These calculated values have been blurred a little, so none is exact.

Question: For an AlAsSb (87.5% Sb)/InGaAs (81.25% In) heterostructure, pseudomorphic on InAs(001), what is the conduction band discontinuity ΔE$_{c}$ (positive if higher in In$_{0.8125}$Ga$_{0.1875}$As) in approximate HSE06 + SOC? Answer: -1.3 eV.
With exchange and correlation described by approximate DFT (r2SCAN), the binding energy E$_{b}$ (energy cost of separating the pair) for (As$_\text{Ga}$–Te$_\text{As}$)$^{•}$ formed from As$_\text{Ga}^{×}$ + Te$_\text{As}^{•}$ for As on Ga's site next to Te on As's site in zinc-blende GaAs (F-43m) is about 0.14 eV.
Approximate r2SCAN+rVV10 with HSE06 band edges conduction band discontinuity ΔE$_{c}$ (positive if higher in InOBr) for an InOBr/WSe$_{2}$ heterobilayer: -0.8 eV.
Approximate hybrid DFT (HSE06) metastable (+3/+4) charge transition level above the VBM for the N$_\text{O}$–V$_\text{Ga}$ complex in monoclinic InGaZnO$_{4}$ (P2/m, no. 10, chemically ordered alloy) (remark: the host may rearrange around N_O–v_Ga(+4); N_O–v_Ga(+4) may not be converged): about 2.1 eV.
With the approximate r2SCAN (Ansatz, on VASP's structure) functional, the bulk-to-site segregation energy for wide sample 3 of an amorphous Ti$_{0.50}$(Si,Ge)0.50 contact to Si$_{0.5}$Ge$_{0.5}$ with S inserted in a void within the film (site 1, next to 1 Ti, 3 Ge and 3 Si) works out to -2.23 eV.
What does approximate hybrid DFT (HSE06) give for the energy change on moving the impurity from bulk silicon to the interface of Pb in place of Ge or Si at the interface of Si0.5Ge0.5 on Si(001) (1.69×10¹⁴ per cm²) (remark: the alloy is an ordered stand-in)? 0.0 eV.
Question: For a Σ7(123) grain boundary in Rh with O in hole 2, what is the segregation energy normalised per defect in approximate HSE06 (Ansatz, on a learned potential's structure, coarse mesh)? Answer: -0.6 eV.
At the approximate r2SCAN with HSE06 band edges level, the barrier height Φ$_{Bp}$ for a LaRh$_{3}$/CdS(0001) stack (remark: this method failed its lab check) is 2.62 eV.
Going by approximate DFT (r2SCAN), the migration barrier along [0 0 1] for diffusion of interstitial gallium in rutile SnO$_{2}$ (P4$_{2}$/mnm, no. 136, q = +3) should be about 0.31 eV.
For the Si$_{0.5}$Ge$_{0.5}$/Si(110) heterojunction with Zn on an interfacial Ge or Si site (incorporated dose: 0.6x10^14 at/cm2) (remark: the alloy is an ordered stand-in), we find the approximate DFT (r2SCAN) E$_{seg}$ (relative to bulk Si$_{0.5}$Ge$_{0.5}$) to be about 0.08 eV.
The value we adopt for the approximate r2SCAN+rVV10 with HSE06 band edges conduction band discontinuity ΔE$_{c}$ (positive if higher in BaCeO$_{3}$) of BaCeO$_{3}$(010) on top of PbSe(100) is 1.30 eV.
Going by approximate hybrid DFT (HSE06), the binding energy E$_{b}$ (energy cost of separating the pair) for neutral defects for the Ca$_\text{Ga}$–Fe$_\text{Ga}$ complex in wurtzite GaN should be 0.31 eV.
For the V$_\text{Ge}$–F$_\text{i}$ complex in diamond-cubic Ge (Fd-3m, no. 227), the approximate hybrid DFT (HSE06) binding energy E$_{b}$ (energy cost of separating the pair) for neutral defects is 1.77 eV.
